ML estimates for materials that may not exist

At the ML-HSE06 + SOC level, In0.8125Ga0.1875As/In0.875Ga0.125As on GaSb(001) (remark: this method failed a lab check) shows a hole barrier from the first layer into the second of 0.02 eV. According to ML-r2SCAN+rVV10, the (203) facet of GaBi in P4/nmm, No. 129 has a surface energy of 0.41 J/m2. According to ML-r2SCAN+rVV10, Li and Na on each other's sites in Na2LiAs in P63/mmc (charge: 0) has an energy to exchange two nearby atoms of 0.47 eV. According to ML-DFT-r2SCAN, Cs3Ag2F7 in I4/mmm, No. 139 has a bulk modulus of 43.5 GPa. According to ML-r2SCAN with HSE06 band edges, the RhSn–InP (100) interface (remark: this method failed a lab check) has an electron barrier of 0.38 eV. At the ML-DFT-r2SCAN level, the (01-12) facet of FeCoTe2 in P-3m1, No. 164 shows an adsorption energy of NH3 by r2SCAN of -0.68 eV. At the ML-DFT-r2SCAN level, the (110) facet of CdZn3Si4As8 in P222_1, No. 17 shows a surface energy of 0.68 J/m2. At the ML-r2SCAN+rVV10 with HSE06 band edges level, the MoSe2 (0001)/NaAlF4 (010) interface shows a valence offset (film less substrate) of 4.48 eV.